{"compound": "In₀.₄₃₇₅Ga₀.₅₆₂₅As/In₀.₆₂₅Al₀.₃₇₅As₀.₄₃₇₅P₀.₅₆₂₅ heterojunction (substrate: InAs(001))", "method": "ML-HSE06 + SOC", "remark": "this method failed a lab check", "Ec(In₀.₆₂₅Al₀.₃₇₅As₀.₄₃₇₅P₀.₅₆₂₅) - Ec(In₀.₄₃₇₅Ga₀.₅₆₂₅As) [eV]": 0.63}
{"compound": "In₀.₁₂₅Al₀.₈₇₅As₀.₃₇₅P₀.₆₂₅/gallium arsenide heterojunction (substrate: GaAs(001))", "method": "ML-HSE06 + SOC", "remark": "this method failed a lab check", "Ec(GaAs) - Ec(In₀.₁₂₅Al₀.₈₇₅As₀.₃₇₅P₀.₆₂₅) [eV]": 0.07}
{"compound": "Al₀.₈₇₅Ga₀.₁₂₅As/In₀.₄₃₇₅Ga₀.₅₆₂₅As heterojunction (substrate: GaAs(001))", "method": "ML-HSE06 + SOC", "remark": "this method failed a lab check", "Ec(In₀.₄₃₇₅Ga₀.₅₆₂₅As) - Ec(Al₀.₈₇₅Ga₀.₁₂₅As) [eV]": -0.52}
{"compound": "Al₀.₉₃₇₅Ga₀.₀₆₂₅As₀.₅₆₂₅P₀.₄₃₇₅/germanium heterojunction (substrate: GaAs(001))", "method": "ML-HSE06 + SOC", "remark": "this method failed a lab check", "Ec(Ge) - Ec(Al₀.₉₃₇₅Ga₀.₀₆₂₅As₀.₅₆₂₅P₀.₄₃₇₅) [eV]": 0.17}